Every entry in this file is a machine-learned estimate of what the listed functional would return, not a calculated or measured result. Some random noise has been added.

The ML-estimated HSE06 number for the defect-defect binding energy of the S_As substitutional defect adjacent to H at an interstitial site in BAs (F-43m) (remark: all defects neutral) is 1.1 eV.
Result for the Ag_i defect and As on the La sublattice in adjacent positions in the rhombohedral LaAlO3 lattice, ML-estimated HSE06 level, pairing energy (isolated neutral defects minus neutral pair, positive if bound): 3.6 eV.
The short answer is that the ML-estimated HSE06 association energy (energy released on pairing, with all species neutral) for a complex of the Hf_i defect and one Zn atom in place of a host Ga atom at nearest-neighbour separation in GaN is about 4.49 eV.
The ML-estimated HSE06 pairwise binding energy for a pair of adjacent defects in TiO2 (I41/amd) comprising C at a site normally held by O and Li substituting for Ti (remark: all defects neutral) is 3.71 eV.
Method: ML-estimated r2SCAN; property: interfacial segregation energy; structure: an extra Hf atom between lattice sites at the interface of Si(110) with an overlayer of Nb3Sn (remark: an idealized interface); value: -3.0 eV.
For a system consisting of the nearest-neighbour pair of an extra H atom between lattice sites and one Ag atom in place of a host Ge atom in SiGe, ordered as zinc blende (the real alloy is random), the ML-estimated HSE06 neutral-pair binding energy is 1.6 eV.
In ML-estimated HSE06, the pair binding strength (energy by which the neutral pair lies below its separate neutral constituents) associated with substitutional Zn on the Mo site directly beside a single Au adatom in monolayer MoS2 is about 1.5 eV.
We report the ML-estimated HSE06 binding energy (drop in energy from two distant neutral defects to one neutral pair) for an extra Hf atom between lattice sites and interstitial S on neighbouring sites in monoclinic HfO2 as 4.8 eV.
